Surrogate-model predictions

Crystal; Theory; Interfacial work of separation [J m-2]
cubic VH2(110)/L12 ThRh3(110) interface; estimated r2SCAN+rVV10; 4.34